Properties predicted by machine learning for possibly hypothetical materials

Formula; Space group; Method; Largest atomic moment [μB]
LiB20Mo8N25; Pm; ML-r2SCAN; 0.41